Machine-learning estimates, not calculations

surrogate HSE06 predicts that the first-neighbour pair formed by a single Cu interstitial and one N atom in an interstitial position in HfZrO4 [Pc] (an ordered alloy) (remark: shallow levels aren't counted) has a +2/+1 level relative to the VBM of 2.36 eV.

ML-HSE06 gives the F-on-N substitution and C substituting for B side by side in bulk hexagonal BN (remark: shallow levels aren't counted) a 0/-1 charge-state transition energy above the VBM of 3.77 eV.

estimated HSE06 predicts that Ag in place of one C atom next to an extra, interstitial Co atom in 3C-SiC (remark: shallow levels aren't counted) has a ε(+1/0) above the valence band maximum of 0.75 eV.

surrogate HSE06 predicts that a complex of an interstitial Cu atom and the Mn_i defect at nearest-neighbour separation in polar orthorhombic HfO2 [Pca21] (remark: shallow levels aren't counted) has a +3/+2 ionization level above the VBM of 2.54 eV.

ML-estimated HSE06 gives the Ba_Y-V_Y pair in cubic Y2O3 [Ia-3] (remark: shallow levels aren't counted) a -1/-2 thermodynamic level (from VBM) of 2.13 eV.

ML-estimated HSE06 gives gallium substituting for aluminum paired with substitutional potassium on the aluminum sublattice in wurtzite AlN [P63mc] (remark: shallow levels aren't counted) a E(0/-1) − E_VBM of 1.65 eV.

ML-HSE06 predicts that As on Zn's site next to a vacancy of Se in cubic ZnSe (remark: shallow levels aren't counted) has an energy of the +3/+1 transition above the valence band top of 0.56 eV.

ML-predicted HSE06 gives a single Cu atom replacing Ga in the first coordination shell of one Cl atom in place of a host O atom in β-Ga2O3 [C2/m] (remark: shallow levels aren't counted) a 0/-1 level, VBM-referenced of 2.38 eV.

ML-HSE06 predicts that a single K interstitial immediately neighbouring Sc at a site normally held by La in hexagonal La2O3 [P-3m1] (remark: shallow levels aren't counted) has a ε(0/-1) above the valence band maximum of 5.21 eV.

ML-estimated HSE06 predicts that Mo on La's site next to a vacancy of O in rhombohedral LaAlO3 [R-3c] (remark: shallow levels aren't counted) has a +2/+1 thermodynamic level (from VBM) of 3.47 eV.

ML-predicted HSE06 gives Li occupying one Zr site next to one N atom in place of a host O atom in m-ZrO2 (remark: shallow levels aren't counted) a ε(+5/+4) above the valence band maximum of 0.49 eV.

surrogate HSE06 gives the In_Sr-Mo_Ti complex in tetragonal SrTiO3 (remark: shallow levels aren't counted) a thermodynamic charge transition level (+2/+1) from the valence band of 3.04 eV.

ML-predicted HSE06 predicts that a H atom at an interstitial site beside substitutional B on the C sublattice in C [Fd-3m] (remark: shallow levels aren't counted) has an energy of the -1/-2 transition above the valence band top of 5.05 eV.

ML-estimated HSE06 gives the Sn_Zn-Y_Zn pair in zinc-blende ZnTe (remark: shallow levels aren't counted) a transition level for +3/+1 relative to the VBM of 0.65 eV.

ML-HSE06 gives F at an O site paired with Fe in place of one Al atom in α-Al2O3 [R-3c] (remark: shallow levels aren't counted) a -2/-3 ionization level above the VBM of 7.69 eV.

ML-estimated HSE06 gives hafnium at a silicon site next to a lithium atom occupying a silicon site in beta-Si3N4 [P63/m] (remark: shallow levels aren't counted) a +1/0 thermodynamic level (from VBM) of 0.31 eV.

surrogate HSE06 predicts that Sn on W's site next to Y on W's site in 2H-WS2 [P63/mmc] (remark: shallow levels aren't counted) has a -2/-3 thermodynamic level (from VBM) of 1.24 eV.

estimated HSE06 predicts that the first-neighbour pair formed by a single F atom replacing O and As at a site normally held by Ce in fluorite CeO2 (remark: shallow levels aren't counted) has a 0/-2 ionization level above the VBM of 3.13 eV.

ML-predicted HSE06 predicts that a nearest-neighbor pair of a K atom at an interstitial site and a vacancy on the Si site in diamond cubic Si (remark: shallow levels aren't counted) has a -1/-2 thermodynamic level (from VBM) of 1.07 eV.

surrogate HSE06 predicts that a copper interstitial beside a gallium atom occupying a cadmium site in zinc-blende CdTe (remark: shallow levels aren't counted) has an energy of the +2/0 transition above the valence band top of 1.48 eV.

ML-predicted HSE06 gives O on N's site next to Sc on Si's site in Si2N2O [Cmc21] (remark: shallow levels aren't counted) a (0/-2) level measured from the valence band maximum of 5.45 eV.

surrogate HSE06 predicts that Y on Si's site next to interstitial C in α-quartz SiO2 (remark: shallow levels aren't counted) has a E(-1/-3) − E_VBM of 6.5 eV.

ML-HSE06 predicts that the S_O-S_O pair in cubic Sc2O3 [Ia-3] (remark: shallow levels aren't counted) has a thermodynamic charge transition level (+2/0) from the valence band of 2.58 eV.

surrogate HSE06 gives a complex of phosphorus replacing a germanium atom and sulfur on the germanium site in germanium (remark: shallow levels aren't counted) a +1/-1 ionization level above the VBM of 0.74 eV.

ML-estimated HSE06 predicts that a complex of a single Sr atom replacing Cu and an extra Cu atom between lattice sites at nearest-neighbour separation in Cu2O [Pn-3m] (remark: shallow levels aren't counted) has a transition level above valence band (+2/0) of 1.02 eV.

ML-HSE06 gives F substituting for N immediately neighbouring the Mo_Ga substitutional defect in wurtzite GaN [P63mc] (remark: shallow levels aren't counted) a +2/+1 level, VBM-referenced of 2.37 eV.

ML-HSE06 predicts that Ga on O's site next to Mg on In's site in InGaZnO4 [P2/m] (an ordered alloy) (remark: shallow levels aren't counted) has a (0/-1) level measured from the valence band maximum of 2.91 eV.

estimated HSE06 gives one Cr atom in an interstitial position paired with the Ga_Sb substitutional defect at nearest-neighbour distance in zinc-blende GaSb (remark: shallow levels aren't counted) a ε(0/-1) − E_V of 0.58 eV.

ML-predicted HSE06 predicts that substitutional Re on the W sublattice beside a Mo atom occupying a W site in 2H-WSe2 [P63/mmc] (remark: shallow levels aren't counted) has a transition level above valence band (0/-1) of 1.44 eV.

ML-estimated HSE gives N on O's site next to interstitial vanadium (V, which isn't a vacancy) in rutile SnO2 [P42/mnm] (remark: shallow levels aren't counted) a transition level above valence band (+2/+1) of 2.62 eV.

ML-predicted HSE06 predicts that a nearest-neighbor pair of yttrium replacing an indium atom and sodium at an indium site in zinc-blende InP (remark: shallow levels aren't counted) has a (-1/-2) level measured from the valence band maximum of 0.42 eV.

ML-estimated HSE06 gives the Mg_Ti-Mn_Ti pair in anatase TiO2 (remark: shallow levels aren't counted) a ε(-2/-3) referenced to the valence band edge of 2.57 eV.